Estimated by a model fitted to DFT

AlN (P63mc), interstitial Ti atoms carrying total charge +4, wurtzite
functional: estimated r2SCAN
diffusion barrier: 2.1 eV

silicon, carbon interstitial beside an Ag_Si substitution
functional: ML-HSE06
remark: shallow levels aren't counted
position of the -1/-2 level above the VBM: 1.14 eV